Machine-learning estimates, not calculations

Within surrogate r²SCAN+rVV10, MnIr (112) covered by Ir (110) is found to have a W$_{sep}$ of 6.26 J m⁻².

Within surrogate r²SCAN+rVV10, ScPtSb (110) covered by IrO$_{2}$ (100) (remark: this method failed a lab check: work of separation) is found to have a W$_{sep}$ of 3.22 J m⁻².

Within surrogate r²SCAN+rVV10, Cu$_{2}$CdSnS$_{4}$ (001) covered by LiCl (100) is found to have a W$_{sep}$ of 0.26 J m⁻².

Within surrogate r²SCAN+rVV10, R-3m LiPb(11-20) on Fd-3m Gd2Sn2O7(110) (remark: this method failed a lab check: work of separation) is found to have a W$_{sep}$ of 1.1 J m⁻².

Within surrogate r²SCAN+rVV10, MgSiAs$_{2}$ (100) covered by MgGeP$_{2}$ (100) is found to have a W$_{sep}$ of 2.32 J m⁻².

Within surrogate r²SCAN+rVV10, a Co (0001)/Na$_{2}$O (111) stack (remark: this method failed a lab check: a work of adhesion's change between two substrates) is found to have a W$_{sep}$ of 0.63 J m⁻².

Within surrogate r²SCAN+rVV10, Pm-3m ScAl3(111) on Fm-3m VH2(111) is found to have a W$_{sep}$ of 2.41 J m⁻².

HgIn (01$\bar{1}$2) covered by Ta$_{5}$Ge$_{3}$ (110) was studied in surrogate r²SCAN+rVV10, where its W$_{sep}$ equals 2.29 J m⁻².